Lu3Mg (P6_3/mmc) by ML-DFT (r2SCAN) → absorption of a small sphere in water (400 to 700 nm) 20.0 μm²/μm³